Estimates for ideal, clean interfaces

At the surrogate r2SCAN+rVV10 level, RhSi (110) deposited on CuAl (001) shows an interface separation energy of 2.61 J/m2.